Estimates, from a fitted model

Columns: ML-estimated Debye temperature θ_D [K]; ML-estimated volume per atom [Å³]; ML-estimated bulk modulus [GPa]; ML-estimated formation enthalpy [eV/atom]; ML-estimated Young's modulus [GPa]
Sr3Nb2CoO9: 459 12.8 151 -2.98 182
TmMg3P3: 406 21 64 -1.04 107
Ca2Ni6P5: 420 13.9 134 -0.79 178
Hg2Pd3: 215 16.6 135 -0.24 107
Gd2MgTiO6: 491 11.7 157 -3.57 226
CePtAs: 232 22 103 -1.32 114
MnBe2Te3: 247 24 46.9 -0.51 64
IrV2: 391 13.8 257 -0.38 271
Ta2MoO8: 366 14.4 106 -2.63 158
BaSi3: 337 23 44.8 -0.35 73
Rh15C2Mn15: 378 13.4 181 -0.31 215
SnIr2: 248 15.8 238 -0.13 214
Y3B5O12: 765 9.9 188 -3.31 263
TiNb8: 263 18.0 162 -0.04 88
ScCoNi2: 389 13.1 144 -0.37 162
cubic TaTiVN3 [No. 225]: 614 9.9 288 -1.40 398
orthorhombic YbZnGe [No. 62]: 244 20 68 -0.63 86
RbNa2CuO2: 272 17.9 38.1 -1.32 42.7
CuIr2Te3.8Se0.2: 163 23 82 -0.28 67
SmYbTe: 180 31 48.6 -1.33 68
LaAl4Si2Pd: 408 19.0 95 -0.60 127
TaH5: 357 7.3 57 0.09 77
K5Ga3P4: 254 27 28.4 -0.57 38.0
CBr3: 126 29 8.5 0.00 12.4
PSiS: 282 21 21.7 -0.54 41.2
LaZnNiN: 312 15.8 109 -0.83 125
Ru7Si3: 426 13.1 261 -0.37 284
hexagonal Ti2AlO [No. 194]: 589 13.0 154 -1.62 222
Ni0.54Sb2Pt0.46: 265 21 122 -0.36 131
Sr2ZnTe0.65S0.35O6: 405 12.5 130 -2.42 131
ZrMo1.3Gd0.7: 238 21 101 -0.07 100
ErBS3: 313 19.1 70 -1.42 84